Rough figures, taken from calculations and perturbed at random

Task: estimate the approximate HSE06 hybrid DFT result for a vacancy–Zr defect pair (V(O)–Zr(Ga)) in beta-Ga2O3 (C2/m).
Answer: E_bind for Zr(Ga)^• + V(O)^× + e⁻ → (Zr(Ga)–V(O))^× (> 0 is attractive) -0.11 eV

Q: What does approximate HSE06 hybrid DFT give for C on O's site next to Sr on Hf's site in monoclinic HfO2 (P21/c) (remark: C_O–Sr_Hf(+4) may not be converged; the host may rearrange around C_O(+6); C_O(+6) may not be converged)?
A: The E_bind for C(O)^•••••• + Sr(Hf)′′ → (C(O)–Sr(Hf))^•••• (> 0 is attractive) is 3.31 eV.

Task: estimate the approximate HSE06 hybrid DFT result for an O–H defect pair (O(i)–H(i)) in cubic Y2O3 (Ia-3).
Answer: E_bind for H(i)^• + O(i)′′ → (H(i)–O(i))′ (> 0 is attractive) 0.52 eV

Task: estimate the approximate HSE06 hybrid DFT result for a Sr–Nb defect pair (Sr(Zr)–Nb(Zr)) in monoclinic ZrO2.
Answer: E_bind for Nb(Zr)′ + Sr(Zr)′′ → (Nb(Zr)–Sr(Zr))′′′ (> 0 is attractive) -0.6 eV

Task: estimate the approximate HSE06 hybrid DFT result for a Zr–Mg defect pair (Zr(Al)–Mg(Al)) in alpha-Al2O3.
Answer: E_bind for neutral defects (> 0 is attractive) 6.09 eV

Task: estimate the approximate HSE06 hybrid DFT result for a Si–Si defect pair (Si(Ge)–Si(Ge)) in quartz-type GeO2.
Answer: E_bind for Fermi level at the host's own trapped hole's level (> 0 is attractive) 0.06 eV

Task: estimate the approximate HSE06 hybrid DFT result for a vacancy–Sn defect pair (V(O)–Sn(In)) in bixbyite In2O3.
Answer: E_bind for Sn(In)^• + V(O)^• + e⁻ → (Sn(In)–V(O))^• (> 0 is attractive) -0.22 eV

Q: What does approximate HSE06 hybrid DFT give for a Sn–S defect pair (Sn(Si)–S(Si)) in diamond cubic Si (Fd-3m)?
A: The E_bind for S(Si)^× + Sn(Si)^× → (S(Si)–Sn(Si))^× (> 0 is attractive) is 0.13 eV.

Q: What does approximate HSE06 hybrid DFT give for a H–Li defect pair (H(i)–Li(Al)) in wurtzite AlN (P63mc)?
A: The E_bind for Li(Al)′′ + H(i)^• → (Li(Al)–H(i))′ (> 0 is attractive) is 3.38 eV.

Task: estimate the approximate HSE06 hybrid DFT result for C on As's site next to a vacancy of Ga in zinc-blende GaAs (F-43m) (remark: C_As–v_Ga can rearrange into a lower defect; v_Ga can rearrange into a lower defect).
Answer: E_bind for Fermi energy at the conduction band edge (> 0 is attractive) -1.11 eV

Task: estimate the approximate HSE06 hybrid DFT result for a C–B defect pair (C(N)–B(N)) in h-BN.
Answer: E_bind for B(N)^× + C(N)^× → (B(N)–C(N))^× (> 0 is attractive) 0.57 eV

Task: estimate the approximate HSE06 hybrid DFT result for Cl on S's site next to Ta on Mo's site in 2H-MoS2 (P63/mmc).
Answer: E_bind for Cl(S)^• + Ta(Mo)′ → (Cl(S)–Ta(Mo))^× (> 0 is attractive) 0.55 eV

Task: estimate the approximate HSE06 hybrid DFT result for a P–F defect pair (P(Si)–F(C)) in 4H-SiC.
Answer: E_bind for F(C)^× + P(Si)^• → (F(C)–P(Si))^• (> 0 is attractive) 1.53 eV

Q: What does approximate HSE06 hybrid DFT give for a Si–O defect pair (Si(N)–O(N)) in beta-Si3N4 (P63/m)?
A: The E_bind for O(N)^• + Si(N)^• → (O(N)–Si(N))^•• (> 0 is attractive) is -1.17 eV.

Task: estimate the approximate HSE06 hybrid DFT result for a vacancy–Sn defect pair (V(Ga)–Sn(Ga)) in α-GaN.
Answer: E_bind for Sn(Ga)^• + V(Ga)′′′ → (Sn(Ga)–V(Ga))′′ (> 0 is attractive) 1.3 eV

Task: estimate the approximate HSE06 hybrid DFT result for C on O's site next to Y on Hf's site in HfZrO4 (Pc) (an ordered alloy).
Answer: E_bind for C(O)′′ + Y(Hf)′ → (C(O)–Y(Hf))′′′ (> 0 is attractive) -0.74 eV